Neural-network predictions for real and hypothetical materials:

Task: estimate the ML-DFT (r2SCAN) result for YMnIrGe2 (I-4m2).
Answer: Pugh ratio (K/G) 1.87

Q: What does ML-DFT (r2SCAN) give for Bi4ZnSn3 (Pmm2)?
A: The Pugh ratio (K/G) is 2.46.

Task: estimate the ML-DFT (r2SCAN) result for Pd13As2 (P-1).
Answer: Pugh ratio (K/G) 5.12

Q: What does ML-DFT (r2SCAN) give for In7Po10 (R32)?
A: The Pugh ratio (K/G) is 1.83.